AuZn(110) grown on Mg3Sb2(10-11) was studied in ML-r²SCAN+rVV10 (remark: this method failed a lab check), where its work of separation equals 1.08 J/m².

Within ML-r²SCAN+rVV10, TaMoN(001) grown on CdO(100) (remark: this method failed a lab check) is found to have a work of separation of 1.82 J/m².

Within ML-r²SCAN+rVV10, PdSi(101) grown on W2C(010) (remark: this method failed a lab check) is found to have a work of separation of 3.89 J/m².

Within ML-r²SCAN+rVV10, RbF(100) grown on Lu(10-10) (remark: this method failed a lab check) is found to have a work of separation of 0.93 J/m².

Within ML-r²SCAN+rVV10, Ta(110) grown on TaTe2(20-1) (remark: this method failed a lab check) is found to have a work of separation of 1.97 J/m².

MnPd(001) grown on AgAlO2(10-10) was studied in ML-r²SCAN+rVV10 (remark: this method failed a lab check), where its work of separation equals 1.82 J/m².

R-3m As(0001) on I-42m Cu2ZnGeSe4(001) was studied in ML-r²SCAN+rVV10 (remark: this method failed a lab check), where its work of separation equals 0.49 J/m².

AuSn(0001) grown on Ca2AsI(0001) was studied in ML-r²SCAN+rVV10 (remark: this method failed a lab check), where its work of separation equals 0.38 J/m².

P63mc MoN(11-20) on P63/mmc MoS2(0001) was studied in ML-r²SCAN+rVV10 (remark: this method failed a lab check), where its work of separation equals 1.20 J/m².

Pd2B(010) grown on AgAlS2(101) was studied in ML-r²SCAN+rVV10 (remark: this method failed a lab check), where its work of separation equals 1.38 J/m².

Within ML-r²SCAN+rVV10, LiZnN(110) grown on K2O(111) (remark: this method failed a lab check) is found to have a work of separation of 0.70 J/m².

Pnma La2TiO5(001) on P42/mnm ZrO2(110) was studied in ML-r²SCAN+rVV10 (remark: this method failed a lab check), where its work of separation equals 1.76 J/m².

Within ML-r²SCAN+rVV10, TaB2(10-11) grown on Si(110), fit 2 (remark: this method failed a lab check) is found to have a work of separation of 2.30 J/m².

Ga2AsP(100) [zincblende (110)] grown on K2S(111) was studied in ML-r²SCAN+rVV10 (remark: this method failed a lab check), where its work of separation equals 0.23 J/m².

Within ML-r²SCAN+rVV10, Fm-3m Al(110) on I-42d CuGaSe2(103) (remark: this method failed a lab check) is found to have a work of separation of 1.20 J/m².

Within ML-r²SCAN+rVV10, AlN(10-10) grown on ZnSnAs2(101) (remark: this method failed a lab check) is found to have a work of separation of 1.16 J/m².

Cu2ZnSnSe4(100) grown on monoclinic Al2O3(100) was studied in ML-r²SCAN+rVV10 (remark: this method failed a lab check), where its work of separation equals 0.20 J/m².

TaN(10-10) [P-6m2] grown on Pb2O3(10-1) was studied in ML-r²SCAN+rVV10 (remark: this method failed a lab check), where its work of separation equals 1.39 J/m².

Within ML-r²SCAN+rVV10, YZn(100) grown on BaZrO3(100), fit 3 (remark: this method failed a lab check) is found to have a work of separation of 1.97 J/m².

Within ML-r²SCAN+rVV10, ZnSb(100) grown on Ti2Se(100) (remark: this method failed a lab check) is found to have a work of separation of 1.92 J/m².

SiGe(110) grown on CaTiO3(100), fit 2 was studied in ML-r²SCAN+rVV10 (remark: this method failed a lab check), where its work of separation equals 1.59 J/m².

CrSb(0001) grown on tetragonal GeO2(110) was studied in ML-r²SCAN+rVV10 (remark: this method failed a lab check), where its work of separation equals 1.90 J/m².

Within ML-r²SCAN+rVV10, RbSmO2(10-14) grown on Ba2MgWO6(111) (remark: this method failed a lab check) is found to have a work of separation of 1.36 J/m².

CaSb2O6(10-12) grown on BaI2(100) was studied in ML-r²SCAN+rVV10 (remark: this method failed a lab check), where its work of separation equals 0.62 J/m².

Within ML-r²SCAN+rVV10, Bi2GeO5(110) grown on MgO(100) (remark: this method failed a lab check) is found to have a work of separation of 0.67 J/m².

Within ML-r²SCAN+rVV10, ZrMo2(111) grown on BaWO4(101) (remark: this method failed a lab check) is found to have a work of separation of 1.44 J/m².

GaF3(10-14) grown on LaNbO4(110) was studied in ML-r²SCAN+rVV10 (remark: this method failed a lab check), where its work of separation equals 1.30 J/m².

Within ML-r²SCAN+rVV10, SrO(100) grown on SrO(100), fit 2 (remark: this method failed a lab check) is found to have a work of separation of 0.51 J/m².

Within ML-r²SCAN+rVV10, PdCoO2(01-12) grown on rhombohedral LaAlO3(11-20) (remark: this method failed a lab check) is found to have a work of separation of 1.35 J/m².

Nb4N5(001) grown on SnO2(100) was studied in ML-r²SCAN+rVV10 (remark: this method failed a lab check), where its work of separation equals 2.14 J/m².

AgLaOS(102) grown on RbH(110) was studied in ML-r²SCAN+rVV10 (remark: this method failed a lab check), where its work of separation equals 0.76 J/m².

RuSb2(101) grown on BaO2(001) was studied in ML-r²SCAN+rVV10 (remark: this method failed a lab check), where its work of separation equals 0.81 J/m².